Estimated by a model fitted to DFT

- alpha-GaN, B-Re pair (B<sub>Ga</sub>–Re<sub>Ga</sub>): surrogate hybrid DFT (HSE06) binding energy of the complex (B<sub>Ga</sub><sup>×</sup> + Re<sub>Ga</sub>′ ⇌ (B<sub>Ga</sub>-Re<sub>Ga</sub>)′, positive = bound) 0.29 eV
- alpha-Al<sub>2</sub>O<sub>3</sub> [R-3c], Be-vacancy pair (Be<sub>Al</sub>–Vac<sub>Al</sub>): ML-estimated hybrid DFT (HSE06) binding energy of the complex (Be<sub>Al</sub>′ + Vac<sub>Al</sub><sup>×</sup> ⇌ (Be<sub>Al</sub>-Vac<sub>Al</sub>)′, positive = bound) 0.74 eV
- alpha-quartz SiO2 [P3221], C on Si's site next to interstitial Be: estimated hybrid DFT (HSE06) binding energy of the complex (C<sub>Si</sub><sup>×</sup> + Be<sub>i</sub><sup>••</sup> ⇌ (C<sub>Si</sub>-Be<sub>i</sub>)<sup>••</sup>, positive = bound) 0.95 eV
- bixbyite In2O3 [Ia-3], Hf on In's site next to W on In's site: estimated hybrid DFT (HSE06) binding energy of the complex (Fermi level at the host's own trapped hole's level, positive = bound) -0.91 eV
- diamond (C), Hf-Co pair (Hf<sub>C</sub>–Co<sub>i</sub>): ML-predicted hybrid DFT (HSE06) binding energy of the complex (Hf<sub>C</sub><sup>×</sup> + Co<sub>i</sub><sup>•</sup> ⇌ (Hf<sub>C</sub>-Co<sub>i</sub>)<sup>•</sup>, positive = bound) 0.46 eV
- hexagonal BN, Al-O pair (Al<sub>B</sub>–O<sub>N</sub>): ML-hybrid DFT (HSE06) binding energy of the complex (E<sub>F</sub> at the VBM, positive = bound) 1.15 eV
- 4H-SiC, Cr-Cr pair (Cr<sub>i</sub>–Cr<sub>i</sub>): estimated hybrid DFT (HSE06) binding energy of the complex (E<sub>F</sub> at the VBM, positive = bound) -0.97 eV
- c-Si, F-Cu pair (F<sub>Si</sub>–Cu<sub>i</sub>): estimated hybrid DFT (HSE06) binding energy of the complex (F<sub>Si</sub>′ + Cu<sub>i</sub><sup>×</sup> ⇌ (F<sub>Si</sub>-Cu<sub>i</sub>)′, positive = bound) 1.67 eV
- zinc-blende CdTe [F-43m], Mo-H pair (Mo<sub>Cd</sub>–H<sub>i</sub>): ML-predicted hybrid DFT (HSE06) binding energy of the complex (Mo<sub>Cd</sub><sup>×</sup> + H<sub>i</sub>′ ⇌ (Mo<sub>Cd</sub>-H<sub>i</sub>)′, positive = bound) 0.39 eV
- β-Ga<sub>2</sub>O<sub>3</sub> [C2/m], Si-Sr pair (Si<sub>Ga</sub>–Sr<sub>Ga</sub>): surrogate hybrid DFT (HSE06) binding energy of the complex (Si<sub>Ga</sub><sup>•</sup> + Sr<sub>Ga</sub><sup>×</sup> ⇌ (Si<sub>Ga</sub>-Sr<sub>Ga</sub>)<sup>•</sup>, positive = bound) 0.36 eV
- zinc-blende InP [F-43m], Na on In's site next to interstitial H: ML-estimated hybrid DFT (HSE06) binding energy of the complex (Na<sub>In</sub>′ + H<sub>i</sub><sup>•</sup> ⇌ (Na<sub>In</sub>-H<sub>i</sub>)<sup>×</sup>, positive = bound) 1.08 eV
- diamond-cubic Ge [Fd-3m], Si on Ge's site next to interstitial Na: surrogate hybrid DFT (HSE06) binding energy of the complex (neutral defects, positive = bound) -0.01 eV
- B4 ZnO, Sn-N pair (Sn<sub>Zn</sub>–N<sub>i</sub>): ML-predicted hybrid DFT (HSE06) binding energy of the complex (Sn<sub>Zn</sub><sup>••</sup> + N<sub>i</sub><sup>×</sup> ⇌ (Sn<sub>Zn</sub>-N<sub>i</sub>)<sup>••</sup>, positive = bound) 0.18 eV
- zircon-type HfSiO<sub>4</sub>, As-Mn pair (As<sub>O</sub>–Mn<sub>Hf</sub>): estimated hybrid DFT (HSE06) binding energy of the complex (E<sub>F</sub> at midgap, positive = bound) 1.07 eV
- monoclinic HfO<sub>2</sub> [P2<sub>1</sub>/c], Si-Li pair (Si<sub>O</sub>–Li<sub>i</sub>): ML-predicted hybrid DFT (HSE06) binding energy of the complex (E<sub>F</sub> at midgap, positive = bound) 0.4 eV
- ordered Hf<sub>0.5</sub>Zr<sub>0.5</sub>O<sub>2</sub> [Pc], N-Co pair (N<sub>O</sub>–Co<sub>i</sub>), ordered alloy: ML-predicted hybrid DFT (HSE06) binding energy of the complex (E<sub>F</sub> at midgap, positive = bound) 0.8 eV